Machine-learning estimates, not calculations

ZB gallium arsenide, Mn–Si defect pair (Mn(Ga)–Si(Ga)) / ML-predicted HSE06 / pairing energy for E_F at the CBM (positive = bound): 0.34 eV
diamond cubic Si (space group Fd-3m), Ca on Si's site next to interstitial Co / surrogate HSE06 (remark: shallow levels aren't counted) / (+/0) donor level above the valence band: 0.43 eV
zinc-blende gallium phosphide (space group F-43m), Mo–Y defect pair (Mo(Ga)–Y(Ga)) / ML-HSE06 (remark: shallow levels aren't counted) / (2+/+) double donor level above the valence band: 0.34 eV
wurtzite gallium nitride, As–Cd defect pair (As(Ga)–Cd(Ga)) / surrogate HSE06 (remark: shallow levels aren't counted) / (+/−) transition level below the conduction band: 0.26 eV
monoclinic zirconia (space group P2_1/c), Ga–vacancy defect pair (Ga(Zr)–V(Zr)) / surrogate HSE06 / pairing energy for (Ga(Zr)-V(Zr))[0] from Ga(Zr)[0] + V(Zr)[0] (positive = bound): 1.01 eV
monoclinic hafnium oxide, B–In defect pair (B(Hf)–In(Hf)) / surrogate HSE06 (remark: shallow levels aren't counted) / (3−/4−) transition level above the valence band: 5.61 eV
SiC (space group P63mc), Mn migration by the interstitial mechanism, 4H, charge +2 / estimated r²SCAN / migration barrier: 2.94 eV
beta-silicon nitride (space group P6_3/m), Nb–P defect pair (Nb(Si)–P(N)) / ML-HSE06 / pairing energy for neutral pair from neutral constituents (positive = bound): 0.47 eV
rock-salt magnesium oxide, Sn–Ti defect pair (Sn(Mg)–Ti(Mg)) / ML-predicted HSE06 (remark: shallow levels aren't counted) / (−/2−) double acceptor level above the valence band: 6.5 eV
w-aluminum nitride, As–Ni defect pair (As(Al)–Ni(i)) / ML-HSE06 / pairing energy for (As(Al)-Ni(i))[2−] from As(Al)[2−] + Ni(i)[0] (positive = bound): 1.23 eV
cubic boron arsenide (space group F-43m), As–Ge defect pair (As(B)–Ge(B)) / ML-estimated HSE06 (remark: shallow levels aren't counted) / (2+/+) double donor level above the valence band: 0.8 eV
β-gallium oxide, C–O defect pair (C(Ga)–O(i)) / estimated HSE06 (remark: shallow levels aren't counted) / (2+/+) double donor level above the valence band: 1.16 eV
bixbyite yttrium oxide, C–C defect pair (C(O)–C(O)) / ML-predicted HSE06 / pairing energy for (C(O)-C(O))[2+] from C(O)[+] + C(O)[+] (positive = bound): 5.51 eV
germanium-I, complex formed by substitutional N and substitutional vanadium / ML-HSE06 / pairing energy for E_F at the VBM (positive = bound): 0.85 eV
HfZrO4 (space group Pc), Fe on Zr's site next to interstitial Li, an ordered alloy / surrogate HSE06 / pairing energy for (Fe(Zr)-Li(i))[−] from Fe(Zr)[2−] + Li(i)[+] (positive = bound): 0.9 eV
Al2O3 (space group C2/m), Sb migration by the vacancy mechanism, θ-phase, on Al's site, paired with a vacancy of Al, charge -1 / ML-r²SCAN / migration barrier: 3.12 eV